Machine-learning estimates, not calculations

According to ML-estimated HSE06 hybrid DFT, a defect pair of Sc on the Zr site and Al on the Hf site (Sc_Zr–Al_Hf) in ordered Hf0.5Zr0.5O2 (space group No. 7) (alloy in an ordered configuration) has a binding energy for (Al_Hf-Sc_Zr)^{•} formed from Al_Hf^{•} + Sc_Zr^{×} (positive = bound) of 1.15 eV.